{"compound": "orthorhombic thallium tungsten oxide (Tl2WO6)", "space_group": "P2_12_12_1", "system": "T/K = 300", "method": "ML-r2SCAN", "isotopically pure lattice thermal conductivity [W/m·K]": 1.85}
{"compound": "monoclinic barium sodium antimonide (BaNaSb)", "space_group": "P2_1/m", "system": "T/K = 300", "method": "ML-r²SCAN+rVV10", "isotopically pure lattice thermal conductivity [W/m·K]": 2.01}
{"compound": "CuIn2ScGe4", "space_group": "I-4", "method": "ML-r²SCAN+rVV10", "r2SCAN-BTE orientationally averaged lattice thermal conductivity at 300 K in the isotopically pure limit [W/m·K]": 3.5}
{"compound": "cubic CsBaYWO6", "space_group": "F-43m", "system": "temperature: 300", "method": "ML-r2SCAN", "r2SCAN-BTE orientationally averaged lattice thermal conductivity at 300 K in the isotopically pure limit [W/m·K]": 3.7}
{"compound": "Ra2Te5As3P2Ru3", "space_group": "P21/c", "system": "at 300 K", "method": "ML-r2SCAN", "isotopically pure lattice thermal conductivity [W/m·K]": 1.26}
{"compound": "tetragonal ordered K0.5Rb1.5ScSe4", "space_group": "P4mm", "system": "T/K = 300", "method": "ML-r²SCAN+rVV10", "isotopically pure lattice thermal conductivity [W/m·K]": 0.72}
{"compound": "trigonal calcium yttrium titanium oxide (CaY4Ti2O17)", "space_group": "P321", "method": "ML-r2SCAN", "r2SCAN-BTE orientationally averaged lattice thermal conductivity at 300 K in the isotopically pure limit [W/m·K]": 2.35}
{"compound": "monoclinic ordered AgGaTe0.5S1.5", "space_group": "C2", "system": "T/K = 300", "method": "ML-r2SCAN", "isotopically pure lattice thermal conductivity [W/m·K]": 0.69}
{"compound": "monoclinic Na2Cu(PdO3)2", "space_group": "P2_1/c", "system": "T/K = 300", "method": "ML-r2SCAN", "isotopically pure lattice thermal conductivity [W/m·K]": 10.0}
{"compound": "Cr6Ni3As3O17", "space_group": "Pbam", "system": "at 300 K", "method": "ML-r2SCAN", "isotopically pure lattice thermal conductivity [W/m·K]": 10.8}
{"compound": "tetragonal HfZr2Ni4P2Sb2", "space_group": "I-42m", "system": "T/K = 300", "method": "ML-r2SCAN", "isotopically pure lattice thermal conductivity [W/m·K]": 7.5}
{"compound": "trigonal BiAlSO6", "space_group": "P312", "system": "T/K = 300", "method": "ML-r2SCAN", "isotopically pure lattice thermal conductivity [W/m·K]": 6.4}
{"compound": "Cs2(NO3)Br", "space_group": "Imm2", "system": "temperature: 300", "method": "ML-r2SCAN", "r2SCAN-BTE orientationally averaged lattice thermal conductivity at 300 K in the isotopically pure limit [W/m·K]": 0.51}
{"compound": "tetragonal Al2OTe2", "space_group": "I4_1md", "system": "T/K = 300", "method": "ML-r²SCAN+rVV10", "isotopically pure lattice thermal conductivity [W/m·K]": 4.8}
{"compound": "orthorhombic CsRbBaCdSnSe6", "space_group": "I222", "method": "ML-r²SCAN+rVV10", "r2SCAN-BTE orientationally averaged lattice thermal conductivity at 300 K in the isotopically pure limit [W/m·K]": 0.47}
{"compound": "RaO", "space_group": "F-43m", "system": "at 300 K", "method": "ML-r2SCAN", "isotopically pure lattice thermal conductivity [W/m·K]": 11.2}
{"compound": "ZnInGeN3", "space_group": "C222", "system": "temperature: 300", "method": "ML-r2SCAN", "r2SCAN-BTE orientationally averaged lattice thermal conductivity at 300 K in the isotopically pure limit [W/m·K]": 47}
{"compound": "CaYGaO4", "space_group": "Pnma", "method": "ML-r2SCAN", "r2SCAN-BTE orientationally averaged lattice thermal conductivity at 300 K in the isotopically pure limit [W/m·K]": 9.9}
{"compound": "rhombohedral iridium zinc chloride (IrZn6Cl3)", "space_group": "R-3c", "system": "T/K = 300", "method": "ML-r²SCAN+rVV10", "isotopically pure lattice thermal conductivity [W/m·K]": 1.07}
{"compound": "orthorhombic CaScO(YO3)", "space_group": "Pnma", "method": "ML-r2SCAN", "r2SCAN-BTE orientationally averaged lattice thermal conductivity at 300 K in the isotopically pure limit [W/m·K]": 5.2}
{"compound": "monoclinic vanadium hafnium oxide (VHf4O9)", "space_group": "P2/c", "method": "ML-r²SCAN+rVV10", "r2SCAN-BTE orientationally averaged lattice thermal conductivity at 300 K in the isotopically pure limit [W/m·K]": 6.7}
{"compound": "orthorhombic LiLaGeO4", "space_group": "Pnma", "system": "T/K = 300", "method": "ML-r2SCAN", "isotopically pure lattice thermal conductivity [W/m·K]": 2.19}
{"compound": "RbNbO(P2O7)", "space_group": "P-1", "method": "ML-r2SCAN", "r2SCAN-BTE orientationally averaged lattice thermal conductivity at 300 K in the isotopically pure limit [W/m·K]": 1.18}
{"compound": "monoclinic barium neptunium sulfide (Ba2Np3S8)", "space_group": "C2/m", "system": "T/K = 300", "method": "ML-r²SCAN+rVV10", "isotopically pure lattice thermal conductivity [W/m·K]": 3.12}
{"compound": "orthorhombic Li4Tm8P4S7O", "space_group": "Pmm2", "system": "T/K = 300", "method": "ML-r2SCAN", "isotopically pure lattice thermal conductivity [W/m·K]": 5.1}
{"compound": "AgIrO2", "space_group": "P63/mmc", "method": "ML-r2SCAN", "r2SCAN-BTE orientationally averaged lattice thermal conductivity at 300 K in the isotopically pure limit [W/m·K]": 63}
{"compound": "tetragonal cesium calcium fluoride (Cs4Ca3F10)", "space_group": "I4/mmm", "system": "T/K = 300", "method": "ML-r²SCAN+rVV10", "isotopically pure lattice thermal conductivity [W/m·K]": 1.47}
{"compound": "triclinic strontium magnesium zinc sulfide (SrMg3Zn12S16)", "space_group": "P1", "system": "T/K = 300", "method": "ML-r2SCAN", "isotopically pure lattice thermal conductivity [W/m·K]": 5.8}
{"compound": "orthorhombic lithium yttrium magnesium nitride (Li4YMgN3)", "space_group": "C222", "method": "ML-r2SCAN", "r2SCAN-BTE orientationally averaged lattice thermal conductivity at 300 K in the isotopically pure limit [W/m·K]": 5.4}
{"compound": "SiSe", "space_group": "Cmc21", "system": "temperature: 300", "method": "ML-r²SCAN+rVV10", "r2SCAN-BTE orientationally averaged lattice thermal conductivity at 300 K in the isotopically pure limit [W/m·K]": 11.3}
{"compound": "triclinic NaGe3BO8", "space_group": "P-1", "system": "T/K = 300", "method": "ML-r2SCAN", "isotopically pure lattice thermal conductivity [W/m·K]": 2.51}
{"compound": "monoclinic KTbP4O12", "space_group": "P2_1", "system": "temperature: 300", "method": "ML-r2SCAN", "r2SCAN-BTE orientationally averaged lattice thermal conductivity at 300 K in the isotopically pure limit [W/m·K]": 1.15}